Predictions of a model fitted to DFT (not first-principles results)

ErTc9B6Ir3 (Pnma, No. 62) by ML-DFT-r2SCAN → smallest intraband plasma frequency 1.81 eV
Co2VGa (P4/mmm) by ML-DFT-r2SCAN → smallest intraband plasma frequency 2.35 eV
Sr2ZnSn2 (C2/m) by ML-DFT-r2SCAN → smallest intraband plasma frequency 0.88 eV
La3Rh5Al6 (Pmmn, No. 59) by ML-DFT-r2SCAN → smallest intraband plasma frequency 1.93 eV
Sr5Mg4Au (P4/mmm, No. 123) by ML-DFT-r2SCAN → smallest intraband plasma frequency 3.92 eV
NiPd5Ag2 (I4/mmm, No. 139) by ML-DFT-r2SCAN → smallest intraband plasma frequency 4.81 eV
Ta3Co3IrPt3Au2 (Pmmm, No. 47) by ML-DFT-r2SCAN → smallest intraband plasma frequency 1.95 eV
Ca4Al3Sn (Pmm2) by ML-DFT-r2SCAN → smallest intraband plasma frequency 1.93 eV
AgSeLa (Pmn21, No. 31) by ML-DFT-r2SCAN → smallest intraband plasma frequency 1.29 eV
PdRh6Ni5 (Immm, No. 71) by ML-DFT-r2SCAN → smallest intraband plasma frequency 5.11 eV
Pt8Sn2S (C2/m, No. 12) by ML-DFT-r2SCAN → smallest intraband plasma frequency 2.71 eV
Ca2Zn2GeSn (P-6m2, No. 187) by ML-DFT-r2SCAN → smallest intraband plasma frequency 0.85 eV
WPt6Cu5 (Cmmm, No. 65) by ML-DFT-r2SCAN → smallest intraband plasma frequency 3.61 eV
Ca8LaZn6S (Pm, No. 6) by ML-DFT-r2SCAN → smallest intraband plasma frequency 1.31 eV
CrNi8As (I-4) by ML-DFT-r2SCAN → smallest intraband plasma frequency 2.08 eV
TaRhB4 (P6/mmm, No. 191) by ML-DFT-r2SCAN → smallest intraband plasma frequency 3.69 eV
V2U3S (Pm, No. 6) by ML-DFT-r2SCAN → smallest intraband plasma frequency 1.58 eV
ZrPt4Sc3 (Pmma, No. 51) by ML-DFT-r2SCAN → smallest intraband plasma frequency 4.49 eV
Rh2Pt4Ga3Sn (P-4m2) by ML-DFT-r2SCAN → smallest intraband plasma frequency 3.65 eV
PdZn2 (C2/m, No. 12) by ML-DFT-r2SCAN → smallest intraband plasma frequency 5.94 eV
ScYAg (P-62m) by ML-DFT-r2SCAN → smallest intraband plasma frequency 1.57 eV
ScTa2AgN (P4/mmm) by ML-DFT-r2SCAN → smallest intraband plasma frequency 3.50 eV
CaLaZn3 (Cmcm, No. 63) by ML-DFT-r2SCAN → smallest intraband plasma frequency 2.23 eV
Nb4InSi5 (C2/m, No. 12) by ML-DFT-r2SCAN → smallest intraband plasma frequency 2.03 eV
Sc4Zr (I4/m) by ML-DFT-r2SCAN → smallest intraband plasma frequency 2.16 eV
La5InAl3 (P63/mcm, No. 193) by ML-DFT-r2SCAN → smallest intraband plasma frequency 1.85 eV
Sc4AsCSe2 (P2/m, No. 10) by ML-DFT-r2SCAN → smallest intraband plasma frequency 3.03 eV
Sr2IrInN (P4/mmm, No. 123) by ML-DFT-r2SCAN → smallest intraband plasma frequency 4.30 eV
Mo2InP (R3m) by ML-DFT-r2SCAN → smallest intraband plasma frequency 2.59 eV
SrAg8Al4 (I4/mmm) by ML-DFT-r2SCAN → smallest intraband plasma frequency 4.80 eV
Si2NiGa (R-3m, No. 166) by ML-DFT-r2SCAN → smallest intraband plasma frequency 4.81 eV
Mg3Au4Sn4 (Immm, No. 71) by ML-DFT-r2SCAN → smallest intraband plasma frequency 4.81 eV